Estimated by a model fitted to DFT

1. baddeleyite (zirconium dioxide), gallium-oxygen pair (Ga_Zr–O_i): estimated hybrid DFT (HSE06) (remark: shallow levels aren't counted) E(0/-) - E_VBM 1.46 eV
2. hexagonal lanthana, Va_O-mediated P_O diffusion, charge state -1: estimated DFT (r2SCAN) migration barrier 2.82 eV
3. beta-silicon nitride, yttrium-potassium pair (Y_Si–K_i): ML-predicted hybrid DFT (HSE06) binding energy Eb (positive means attraction) for Y_Si[-] + K_i[+] -> (Y_Si–K_i)[0] 0.91 eV
4. molybdenite (molybdenum disulphide) (P63/mmc, #194), phosphorus-fluorine pair (P_S–F_i): surrogate hybrid DFT (HSE06) binding energy Eb (positive means attraction) for P_S[-] + F_i[-] + h⁺ -> (P_S–F_i)[-] 0.16 eV
5. θ-Al2O3 (C2/m), Hf on Al's site next to S on O's site: estimated hybrid DFT (HSE06) (remark: shallow levels aren't counted) E(0/-) - E_VBM 5.51 eV
6. wurtzite gallium nitride (P63mc, #186), fluorine-lithium pair (F_i–Li_i): surrogate hybrid DFT (HSE06) binding energy Eb (positive means attraction) for F_i[+] + Li_i[+] -> (F_i–Li_i)[2+] 0.01 eV
7. 4H-silicon carbide, antimony-zinc pair (Sb_Si–Zn_C): ML-estimated hybrid DFT (HSE06) (remark: shallow levels aren't counted) E(+/0) - E_VBM 0.78 eV
8. HfSiO4 (I41/amd), Sc on Si's site next to a vacancy of O: surrogate hybrid DFT (HSE06) binding energy Eb (positive means attraction) for neutral defects 3.82 eV